formula	symmetry	system	method	ionization potential (IP) [eV]
rhombohedral Cr2(ThN2)3	R-3c, rhombohedral	(01-12) face	ML-r2SCAN	3.04
MgTi5O11	Pnma	(101) surface	ML-r2SCAN	7.23